## Nb2Ra4TeO12 in P2_1, no. 4
ML-r2SCAN results
maximum longitudinal piezoelectric voltage coefficient g33*: 50 mV m/N